Q: What does ML-r²SCAN with HSE06's shift give for amorphous As₂₈Sb₂₁Se₅₁ (at.%) (remark: a learned potential made the glass; this method failed a lab check)?
A: The predicted Tauc bandgap Eg is 1.29 eV.

Q: What does ML-r²SCANh give for Dy7SeS11 (R32)?
A: The E_form is -2.24 eV per atom.